Machine-learning estimates, not calculations

With ML-r2SCAN+rVV10, we obtain for F-43m ScAuSn(110) on I-42d CuInS2(110) a work of separation of 1.4 J m⁻².

Calculations on α-Ga(100) on a trigonal La2O3(0001) substrate with ML-r2SCAN+rVV10 (remark: this method failed a lab check: work of separation) yield a work of separation of 0.7 J m⁻².

Calculations on P63/mmc La(0001) on P63/mmc BaAgSb(0001) with ML-r2SCAN+rVV10 (remark: this method failed a lab check: work of separation) yield a work of separation of 1.1 J m⁻².

With ML-r2SCAN+rVV10, we obtain for Fd-3m C(110) on Fm-3m GeTe(110) a work of separation of 3.1 J m⁻².

Calculations on cubic AcH2(111) on an orthorhombic GeSe(001) substrate with ML-r2SCAN+rVV10 (remark: this method failed a lab check: work of separation) yield a work of separation of 1.1 J m⁻².

With ML-r2SCAN+rVV10, we obtain for TiAl-ended Ti3AlN(001) covered by Na(110) (remark: this method has passed no lab check, and failed one on pairs that react) a work of separation of 1 J m⁻².

With ML-r2SCAN+rVV10, we obtain for Fd-3m Bi2Ru2O7(100) on Pnna GeAsSe(001) (remark: this method failed a lab check: work of separation) a work of separation of 0.6 J m⁻².

Calculations on kesterite-type Cu2ZnGeTe4(001) on a tetragonal SrTiN2(001) substrate with ML-r2SCAN+rVV10 yield a work of separation of 1.1 J m⁻².

With ML-r2SCAN+rVV10, we obtain for hexagonal Hf2S(10-10) on a rhombohedral RbTmO2(0001) substrate (remark: this method failed a lab check: work of separation) a work of separation of 0.4 J m⁻².

Calculations on R32 Ga7Te10(01-12) on Fd-3m ZnGa2O4(110) with ML-r2SCAN+rVV10 yield a work of separation of 0.8 J m⁻².

With ML-r2SCAN+rVV10, we obtain for I-42d CuAlS2(110) on F-43m AlSb(110) a work of separation of 0.5 J m⁻².

Calculations on Fm-3m Ir(100) on Fm-3m Na2Se(110) with ML-r2SCAN+rVV10 (remark: this method failed a lab check: work of separation) yield a work of separation of 1.4 J m⁻².

With ML-r2SCAN+rVV10, we obtain for P63/mmc Ti2GaN(0001) on Pnma GeSe(100) (remark: this method failed a lab check: work of separation) a work of separation of 2.8 J m⁻².

Calculations on cubic ScPd3(111) on a GaSe(0001) [P6_3/mmc] substrate with ML-r2SCAN+rVV10 (remark: this method failed a lab check: work of separation) yield a work of separation of 1 J m⁻².

Calculations on rhombohedral Pt3Te4(0001) on a tetragonal CsN3(110) substrate with ML-r2SCAN+rVV10 (remark: this method failed a lab check: work of separation) yield a work of separation of 0.1 J m⁻².

Calculations on P42/mnm MoO2(100) on R-3c Ni3C(11-23) with ML-r2SCAN+rVV10 yield a work of separation of 1.9 J m⁻².

With ML-r2SCAN+rVV10, we obtain for cubic Xe(110) on an orthorhombic perovskite NaMgF3(001) substrate a work of separation of 0.2 J m⁻².

With ML-r2SCAN+rVV10, we obtain for Pm-3m HfRu(100) on P42/mnm TiO2(101) (remark: this method failed a lab check: work of separation) a work of separation of 3.5 J m⁻².

Calculations on cubic YSe(100) on a rhombohedral MoS2(0001) substrate with ML-r2SCAN+rVV10 (remark: this method failed a lab check: work of separation) yield a work of separation of 0.9 J m⁻².

Calculations on Pnnm PtO2(010) on P42/mnm MgF2(110) with ML-r2SCAN+rVV10 yield a work of separation of 0.4 J m⁻².

Calculations on W2B(101) covered by Ta(110) with ML-r2SCAN+rVV10 (remark: this method has passed no lab check, and failed one on pairs that react) yield a work of separation of 5.8 J m⁻².

Calculations on Fddd Sc2Te3(001) on Pna21 BiInO3(010) with ML-r2SCAN+rVV10 yield a work of separation of 1.4 J m⁻².

With ML-r2SCAN+rVV10, we obtain for cubic LaPd3(110) on a cubic SrS(100) substrate (remark: this method failed a lab check: work of separation) a work of separation of 1.2 J m⁻².

Calculations on orthorhombic ScSi(010) on a cubic ZnS(100) substrate with ML-r2SCAN+rVV10 (remark: this method failed a lab check: work of separation) yield a work of separation of 1.7 J m⁻².